Machine-learning estimates, not calculations

2H-aluminum nitride, titanium–strontium defect pair (TiAl–SrAl) by estimated HSE06 hybrid DFT -> E$_{b}$ for Sr$_{Al}^{-}$ + Ti$_{Al}^{0}$ ⇌ (Sr$_{Al}$-Ti$_{Al}$)$^{-}$ (> 0 is attractive) 0.2 eV
2H-molybdenum disulfide, tungsten–niobium defect pair (WMo–NbMo) by estimated HSE06 hybrid DFT -> E$_{b}$ for Fermi energy at the conduction band edge (> 0 is attractive) -0.13 eV
hexagonal boron nitride, antimony–beryllium defect pair (SbB–BeB) by surrogate HSE06 hybrid DFT -> E$_{b}$ for Be$_{B}^{-}$ + Sb$_{B}^{0}$ ⇌ (Be$_{B}$-Sb$_{B}$)$^{-}$ (> 0 is attractive) 0.38 eV
zinc blende SiGe (space group #216), carbon–arsenic defect pair (C$_{i}$–As$_{Si}$), an ordered alloy by surrogate HSE06 hybrid DFT -> E$_{b}$ for neutral defects (> 0 is attractive) 0.82 eV
monoclinic gallium oxide, tungsten–molybdenum defect pair (WGa–MoGa) by ML-HSE06 hybrid DFT -> E$_{b}$ for neutral defects (> 0 is attractive) 0.16 eV
cubic yttrium oxide, manganese–germanium defect pair (Mn$_{i}$–Ge$_{Y}$) by ML-predicted HSE06 hybrid DFT -> E$_{b}$ for Ge$_{Y}^{2-}$ + Mn$_{i}^{-}$ ⇌ (Ge$_{Y}$-Mn$_{i}$)$^{3-}$ (> 0 is attractive) 1.09 eV
silicon-I, hydrogen–fluorine defect pair (H$_{i}$–F$_{i}$) by estimated HSE06 hybrid DFT -> E$_{b}$ for F$_{i}^{+}$ + H$_{i}^{-}$ ⇌ (F$_{i}$-H$_{i}$)$^{0}$ (> 0 is attractive) 1.57 eV
monoclinic hafnium oxide (space group #14), copper–aluminum defect pair (Cu$_{i}$–Al$_{Hf}$) by surrogate HSE06 hybrid DFT -> E$_{b}$ for neutral defects (> 0 is attractive) 5.22 eV
4H-silicon carbide (space group #186), silicon–chlorine defect pair (SiC–ClSi) by surrogate HSE06 hybrid DFT -> E$_{b}$ for Cl$_{Si}^{3+}$ + Si$_{C}^{0}$ ⇌ (Cl$_{Si}$-Si$_{C}$)$^{3+}$ (> 0 is attractive) 1.35 eV
α-quartz GeO2 (space group P3121), S on O's site next to Ta on Ge's site by ML-estimated HSE06 hybrid DFT -> E$_{b}$ for Fermi energy at mid-gap (> 0 is attractive) -0.17 eV
α-Al2O3 (space group R-3c), F on O's site next to interstitial Li by ML-HSE06 hybrid DFT -> E$_{b}$ for F$_{O}^{-}$ + Li$_{i}^{+}$ ⇌ (F$_{O}$-Li$_{i}$)$^{0}$ (> 0 is attractive) 1.44 eV
wurtzite ZnO, B on Zn's site next to interstitial Co by estimated HSE06 hybrid DFT -> E$_{b}$ for B$_{Zn}^{+}$ + Co$_{i}^{+}$ ⇌ (B$_{Zn}$-Co$_{i}$)$^{2+}$ (> 0 is attractive) -0.03 eV
β-Si3N4 (space group P63/m), Be on Si's site next to Si on N's site by ML-estimated HSE06 hybrid DFT -> E$_{b}$ for Be$_{Si}^{2-}$ + Si$_{N}^{-}$ ⇌ (Be$_{Si}$-Si$_{N}$)$^{3-}$ (> 0 is attractive) -0.83 eV
wurtzite gallium nitride (space group #186), silicon–arsenic defect pair (SiN–AsN) by ML-HSE06 hybrid DFT -> E$_{b}$ for As$_{N}^{0}$ + Si$_{N}^{0}$ ⇌ (As$_{N}$-Si$_{N}$)$^{0}$ (> 0 is attractive) 0.56 eV
hexagonal La2O3 (space group P-3m1), C on La's site next to interstitial Li by ML-HSE06 hybrid DFT -> E$_{b}$ for C$_{La}^{4-}$ + Li$_{i}^{+}$ ⇌ (C$_{La}$-Li$_{i}$)$^{3-}$ (> 0 is attractive) 1.63 eV
monoclinic zirconia, molybdenum–iron defect pair (MoZr–FeZr) by ML-predicted HSE06 hybrid DFT -> E$_{b}$ for Fe$_{Zr}^{2-}$ + Mo$_{Zr}^{0}$ ⇌ (Fe$_{Zr}$-Mo$_{Zr}$)$^{2-}$ (> 0 is attractive) 0.1 eV